Compound & Symmetry & System & Functional & Remark & Result \\
\hline
In$_{2}$Hf$_{3}$Sb$_{4}$ & No. 19 & (100) facet & ML-DFT-r2SCAN & - & surface formation energy 0.81 J/m^2 \\
NiAl(110)/TiO$_{2}$(101) (rutile structure) stack & - & - & ML-r²SCAN+rVV10 with HSE06 band edges & - & Schottky barrier Φ$_{n}$ 0.39 eV \\
VH$_{4}$InF$_{4}$ & No. 140 & - & ML-DFT-r2SCAN & - & high-frequency dielectric constant ε$_{∞}$ (r2SCAN) 3.00 \\
ZrCu2P2 & P-3m1 & (10-11) surface & ML-RPBE & - & E$_{ad}$ of N using RPBE 0.91 eV \\
amorphous Ta62W23Ti15 oxide & - & - & ML-r²SCAN+rVV10 & a learned potential made the glass & formation energy -2.86 eV per atom \\
VZn$_{3}$/Si(110) stack, with Ga segregation & - & - & ML-r²SCAN with HSE06 band edges & this method failed a lab check & Schottky barrier Φ$_{n}$ 0.55 eV \\
junction between In$_{0.9375}$Al$_{0.0625}$As$_{0.625}$P$_{0.375}$ and In$_{x}$Al$_{1-x}$P (x = 0.875), pseudomorphic on MgS$_{0.5}$Te$_{0.5}$(110) & - & - & ML-HSE06+SOC & this method failed a lab check & valence band discontinuity ΔE$_{v}$ (positive if higher in In$_{0.9375}$Al$_{0.0625}$As$_{0.625}$P$_{0.375}$) 0.24 eV \\
Si$_{5}$H$_{5}$NICl & No. 3 & - & ML-r²SCAN+rVV10 & - & effective mass of holes 1.45 m₀ \\